* YGaTe3 in Cmc21, (150) surface, from the bulk band edges: ML-hybrid DFT (HSE06) ionization energy 5.5 eV
* Mg2Ni2Pt3W3O16 in R-3, (11-20) surface, from the bulk band edges: ML-DFT (r2SCAN) ionization energy 5.9 eV
* GaNaO4Si(02-21) surface in R3, no. 146, from the bulk band edges: ML-hybrid DFT (HSE06) ionization energy 8.3 eV
* Na2ZnTiSe4 in I-42m, (100) surface, from the bulk band edges: ML-DFT (r2SCAN) ionization energy 6.2 eV
* O12S3Sm2(11-23) surface in R-3c, no. 167, from the bulk band edges: ML-hybrid DFT (HSE06) (remark: 4f levels left out) ionization energy 8.8 eV
* CdP2 in C2/c, (11-1) surface, from the bulk band edges: ML-hybrid DFT (HSE06) ionization energy 4.9 eV
* Sb3AsS6 in P21/m, (10-1) surface, from the bulk band edges: ML-r²SCAN+rVV10 ionization energy 5.3 eV
* AsMg2P3Te2(3 0 -1) surface in C2, no. 5, from the bulk band edges: ML-hybrid DFT (HSE06) ionization energy 5.7 eV
* O13Si2W3(10-11) surface in R-3, no. 148, from the bulk band edges: ML-DFT (r2SCAN) ionization energy 9.5 eV
* yttrium(III) iodide(01-12) surface in R-3, no. 148, from the bulk band edges: ML-r²SCAN+rVV10 ionization energy 6.8 eV
* lithium nitrate(11-20) surface in R-3c, no. 167, from the bulk band edges: ML-DFT (r2SCAN) ionization energy 7.9 eV
* Ba3Se5Zr(0 1 0) surface in Cm, no. 8, from the bulk band edges: ML-hybrid DFT (HSE06) ionization energy 4.7 eV